Calculated results with some random noise added

An O_C substitution in 3C-SiC was studied in approximate HSE06, where its +1/0 level relative to the VBM equals 2.29 eV.
Be at a site normally held by Ga next to In on the Ga sublattice in beta-Ga2O3 was studied in approximate HSE06, where its 0/-1 ionization level above the VBM equals 0.75 eV.
A N atom occupying a S site paired with Ta replacing a Mo atom in molybdenite (MoS2) (P63/mmc) was studied in approximate HSE06, where its 0/-1 level relative to the VBM equals 0.43 eV.
The F_i defect immediately neighbouring substitutional Mg on the Hf site in monoclinic HfO2 was studied in approximate HSE06 (remark: Mg_Hf–F_i(-1) can rearrange into a lower defect; Mg_Hf–F_i can rearrange into a lower defect), where its ε(-1/-3) referenced to the valence band edge equals 2.37 eV.
Within approximate HSE06, Cl on S's site next to Cl on S's site in zinc-blende ZnS (remark: the host may rearrange around Cl_S–Cl_S(0)) is found to have a (+2/0) level measured from the valence band maximum of 2.57 eV.
The O vacancy and Na substituting for Mg side by side in rock-salt MgO was studied in approximate HSE06, where its transition level above valence band (+1/0) equals 3.54 eV.
Carbon substituting for boron paired with nitrogen in place of one boron atom in bulk hexagonal BN was studied in approximate HSE06, where its ε(+1/0) − E_V equals 3.16 eV.
The first-neighbour pair formed by a vacancy left by a missing Al atom and substitutional Mg on the Al site in rhombohedral LaAlO3 was studied in approximate HSE06 (remark: the host may rearrange around Mg_Al–v_Al(0)), where its ε(0/-2) referenced to the valence band edge equals 1.02 eV.
A nearest-neighbor pair of Li in place of one Al atom and Hf on the Al site in wurtzite AlN (P63mc) was studied in approximate HSE06 (remark: at or just beyond a band edge in HSE06), where its position of the -1/-2 level above the VBM equals 6.02 eV.
Within approximate HSE06, the Cu_Ga-V_As complex in zinc-blende GaAs (F-43m) (remark: the host may rearrange around Cu_Ga–v_As(-3)) is found to have a (-1/-3) level measured from the valence band maximum of 1.51 eV.
Zn on Ga's site next to a vacancy of Ga in zinc-blende GaP (F-43m) was studied in approximate HSE06 (remark: Zn_Ga–v_Ga can rearrange into a lower defect), where its location of ε(-3/-4) above the valence band edge equals 1.81 eV.
Within approximate HSE06, a Bi_Si substitution next to a Si vacancy in silicon is found to have a location of ε(+1/0) above the valence band edge of 0.25 eV.
Within approximate HSE06, a complex of a single Se vacancy and the W monovacancy at nearest-neighbour separation in 2H-WSe2 (P63/mmc) (remark: v_Se–v_W(-3) may not be converged; the host may rearrange around v_Se–v_W(-2)) is found to have a thermodynamic -2/-3 level above the valence band of 1.55 eV.
Within approximate HSE06, a single F interstitial immediately neighbouring Sb on the Si sublattice in SiGe, ordered as zinc blende (the real alloy is random) (remark: Sb_Si–F_i(+2) can rearrange into a lower defect; at or just beyond a band edge in HSE06) is found to have a ε(+2/0) − E_V of -0.25 eV.
Within approximate HSE06, N on the O sublattice adjacent to one La atom in place of a host Zr atom in HfZrO4 (Pc) (an ordered alloy) is found to have a transition level for +2/+1 relative to the VBM of 1.95 eV.
Within approximate HSE06, the C_Ga-Fe_Ga complex in hexagonal GaN is found to have a transition level above valence band (+1/0) of 2.07 eV.
Within approximate HSE06, a nearest-neighbor pair of a H atom at an interstitial site and a H interstitial in hexagonal La2O3 is found to have a ε(+2/0) − E_V of 3.42 eV.
A complex of silver in place of one zinc atom and nitrogen substituting for oxygen in wurtzite ZnO (P63mc) was studied in approximate HSE06, where its location of ε(+3/+2) above the valence band edge equals 0.08 eV.
Si on Hf's site next to Y on Hf's site in zircon-type HfSiO4 was studied in approximate HSE06, where its transition level above valence band (-1/-2) equals 5.33 eV.
Within approximate HSE06, a single F atom replacing O adjacent to the F-on-O substitution in α-quartz SiO2 is found to have a 0/-2 level, VBM-referenced of 7.1 eV.
The In_Sn-In_Sn pair in rutile SnO2 (P42/mnm) was studied in approximate HSE06, where its 0/-1 level, VBM-referenced equals 0.09 eV.
Yttrium in place of one aluminum atom beside carbon at an oxygen site in sapphire (Al2O3) was studied in approximate HSE06 (remark: C_O–Y_Al(+4) may not be converged; the host may rearrange around C_O–Y_Al(+4)), where its position of the +4/+3 level above the VBM equals 2.01 eV.
Within approximate HSE06, N vacancy in β-Si3N4 (P63/m) is found to have a transition level above valence band (+1/0) of 3.22 eV.
Within approximate HSE06, the Mg-on-C substitution directly beside the V_C defect in C (Fd-3m) is found to have a ε(+1/0) − E_V of 0.92 eV.